Surrogate-model predictions

formula, method, remark, work of separation [J/m²]
Fm-3m ScSe(100) grown on P-3m1 SnS2(0001), ML-estimated r2SCAN+rVV10, this method failed a lab check: work of separation, 1.38
I4/mmm WSi2(101) grown on R-3m KLaS2(10-14), ML-estimated r2SCAN+rVV10, this method failed a lab check: work of separation, 0.86
I4/mmm Pr2O2Te(101) grown on Cmcm CaSO4(100), ML-estimated r2SCAN+rVV10, -, 0.53
Fm-3m Pt(111) grown on P4/mmm FePt(100), ML-estimated r2SCAN+rVV10, -, 4.54